This document contains no calculations or measurements, only machine-learned estimates of what each named method would give. Some random noise has been added.

Based on ML-HSE06, the defect-defect binding energy for the first-neighbour pair formed by Ba on the Ge sublattice and interstitial Nb in germanium (remark: all defects neutral) is estimated at 2.5 eV.
For the neutral-state binding energy for Cu on the Zr sublattice and one Al atom in place of a host Zr atom on neighbouring sites in monoclinic ZrO2, the ML-HSE06 value is -0.4 eV.
In ML-HSE06, the neutral-pair binding energy associated with cuprite Cu2O containing the Cl-on-O substitution and interstitial Hf as nearest neighbours is 0.2 eV.
Note on Y2O3 (Ia-3) with one H atom in place of a host O atom sitting right next to interstitial vanadium: pair binding strength (energy by which the neutral pair lies below its separate neutral constituents) with ML-HSE06 is about 1.6 eV.
Method: ML-HSE06; property: total vacancy-dopant binding energy; structure: a vacancy whose nearest neighbours include two Se in Si (remark: all defects neutral); value: 5.4 eV.
Applied to a defect pair in θ-Al2O3 with Re on the Al sublattice next to Co on the Al sublattice (remark: all defects neutral), ML-HSE06 gives the pair binding energy as 0.97 eV.
Q: What is the ML-HSE06 neutral-pair binding energy for monoclinic HfO2 containing Si occupying one Hf site and one Te atom in place of a host O atom as nearest neighbours? A: 3.1 eV.
Within ML-r2SCAN, the bulk-to-interface transfer energy (dopant energy at the best interface site minus that in the semiconductor) for substitutional As on the Si site at the interface that Si(001) forms with CuTe (remark: an idealized interface) comes to -0.42 eV.
Using ML-HSE06, we find that the association energy (energy released on pairing, with all species neutral) for the 1NN complex of Cr at a site normally held by Si with one Ag atom in an interstitial position in silicon is 3.1 eV.
The ML-HSE06 prediction for the neutral-pair binding energy of Pt substituting for Ge as a nearest neighbour of one Al atom in place of a host Si atom in SiGe, ordered as zinc blende (the real alloy is random) is 0.6 eV.
In ML-r2SCAN, the dopant segregation energy associated with Ti at an interstitial site at the Si(111) face beneath a layer of VIr (relaxed from COD 2310206) (remark: an idealized interface) is -1.87 eV.
The ML-HSE06 value of the pairwise binding energy for a single C atom replacing Ga paired with one Bi atom in place of a host Ga atom at nearest-neighbour distance in zinc-blende GaP (remark: all defects neutral) is about 0.55 eV.
The binding energy (drop in energy from two distant neutral defects to one neutral pair) obtained with ML-HSE06 for the Ge_Ga substitutional defect and a single Sb atom replacing P side by side in GaP (F-43m) is about 0.4 eV.
Method: ML-r2SCAN; property: bulk-to-interface segregation energy; structure: the Hf/Si(110) interface with W at an interstitial site (remark: an idealized interface); value: about -4.1 eV.
